Ta7TiAl2V24Ga14 (P4mm)
functional: ML-r²SCAN
rigidity modulus: 82 GPa

Nb15MoMn16Ga12Si4 (I-43m)
functional: ML-r²SCAN
rigidity modulus: 89 GPa

La2PtTe6 (Amm2)
functional: ML-r²SCAN
rigidity modulus: 23.7 GPa

Ca2BiMg2Si2O8(PO4) (I41/acd)
functional: ML-r²SCAN
rigidity modulus: 72 GPa